{"compound": "C21H16ClNO", "space_group": "P-1", "system": "(011) slab", "method": "ML-r2SCAN+rVV10", "ionization energy [eV]": 5.26}
{"compound": "Cd4(SH)S3Cl", "space_group": "P21/m", "system": "(10-1) surface", "method": "ML-r2SCAN+rVV10", "ionization energy [eV]": 6.45}
{"compound": "RhInNa2O4", "space_group": "R-3m", "system": "(01-12) slab", "method": "ML-r2SCAN+rVV10", "ionization energy [eV]": 3.83}
{"compound": "HfO2", "space_group": "P63/mmc", "system": "(20-21) slab", "method": "ML-r²SCAN", "ionization energy [eV]": 6.79}